These calculated values have been blurred a little, so none is exact

approximate r2SCAN gives K_i carrying total charge +1 in bixbyite Y2O3 a migration energy (in all three dimensions) of 1.56 eV. approximate HSE06 gives silicon replacing a gallium atom next to a missing arsenic atom in zinc-blende GaAs (remark: Si_Ga–v_As(-1) can rearrange into a lower defect; Si_Ga–v_As can rearrange into a lower defect; v_As can rearrange into a lower defect) a binding energy (positive if they attract) (Si_Ga(+1) + v_As(-1) + e⁻ → Si_Ga–v_As(-1)) of 0.34 eV. approximate HSE06 predicts that an Ag atom occupying a Si site in Si-I has a transition level above valence band (-1/-2) of 1.18 eV. approximate HSE06 predicts that Ar migration by the interstitial mechanism in La2O3 (P-3m1) (hexagonal, charge 0) has a migration enthalpy (within the (0 0 1) plane) of 0.77 eV.